Formula  Space group  Case  Method  Remark  (0/−) CTL above the VBM [eV]
weberite-type calcium pyroantimonate  -  C replacing Sb (C_Sb)  ML-r2SCAN with HSE06 band edges  further charges may be stable  1.5
monoclinic CdCu2SiTe2S2  C2, no. 5  P replacing Si (P_Si)  ML-r2SCAN with HSE06 band edges  further charges may be stable  1.2
cubic Rb2SiI6  Fm-3m, no. 225  Rb vacancy (V_Rb)  ML-HSE  further charges may be stable  0.2
orthorhombic aluminium molybdate  Pbcn, no. 60  Nb replacing Mo (Nb_Mo)  ML-HSE  further charges may be stable  1.4
orthorhombic MgLaI5  Cmcm, no. 63  interstitial La (La_i)  ML-HSE  further charges may be stable  3.0
rhombohedral Ba2K2Te3  R-3m, no. 166  Te vacancy (V_Te)  ML-r2SCAN+rVV10 with HSE06 band edges  further charges may be stable  3.0
tetragonal ordered Mg0.25Hg0.25Zn0.5Se  I-42m, no. 121  Li replacing Hg (Li_Hg)  ML-r2SCAN+rVV10 with HSE06 band edges  further charges may be stable  0.2
tetragonal lanthanum oxide iodide  P4/nmm, no. 129  Y replacing O (Y_O)  ML-r2SCAN with HSE06 band edges  further charges may be stable  3.6
monoclinic double perovskite strontium yttrium niobate  -  Ti replacing Nb (Ti_Nb)  ML-r2SCAN with HSE06 band edges  further charges may be stable  1.2
rhombohedral BiSb3Te6  R-3m, no. 166  N replacing Te (N_Te)  ML-r2SCAN+rVV10 with HSE06 band edges  further charges may be stable  0.0
monoclinic ordered CdSnAs1.5P0.5  C2, no. 5  P vacancy (V_P)  ML-HSE  further charges may be stable  0.5
hexagonal Zr2N2Se  P63/mmc, no. 194  Al replacing Zr (Al_Zr)  ML-r2SCAN with HSE06 band edges  further charges may be stable  0.0
La2O2(O2)  C2/m  N on O's site  ML-r2SCAN with HSE06 band edges  further charges may be stable  2.7
tetragonal MgAs2O4  P42/mbc, no. 135  antisite Mg on the As sublattice (Mg_As)  ML-HSE  further charges may be stable  1.0
tetragonal ordered AgIn0.5Al0.5Se2  I-4, no. 82  Cd replacing In (Cd_In)  ML-DD-RSH-CAM  further charges may be stable  0.2
tetragonal germanium(IV) sulfide  I41/acd, no. 142  Li replacing S (Li_S)  ML-r2SCAN+rVV10 with HSE06 band edges  further charges may be stable  2.0